| Formula | Symmetry | Theory | Direct absorption edge (α = 1 μm⁻¹) [eV] |
|---|---|---|---|
| CsLiCaBr₄ | #12 | ML-r2SCAN+rVV10 shifted to the HSE06 gap | 5.89 |
| Y3Cu3O8 | P21 | ML-r2SCAN+U shifted to the HSE06 gap | 1.69 |
| Li3SbS4 | P-43m | ML-r2SCAN+rVV10 shifted to the HSE06 gap | 3.64 |
| MgCrGa₄TeO₁₂ | #2 | ML-r2SCAN shifted to the HSE06 gap | 2.55 |
| C2H2CdIN3S | Pbcn | ML-r2SCAN+rVV10 shifted to the HSE06 gap | 4.47 |
| HoBrCl₂ | #12 | ML-r2SCAN+rVV10 shifted to the HSE06 gap | 5.87 |
| Sr₃SnGe₂O₈ | #15 | ML-r2SCAN shifted to the HSE06 gap | 3.89 |
| C₈H₁₀Br₂I₄N₆O₂Pd | #2 | ML-r2SCAN+rVV10 shifted to the HSE06 gap | 2.68 |